amorphous SiO2/HfO2 with an oxide layer of 75% Y and 25% Rb / ML-r2SCAN (remark: a learned potential made the glass; this method failed a lab check; the HfO2 is largely crystalline) / threshold shift: -0.87 V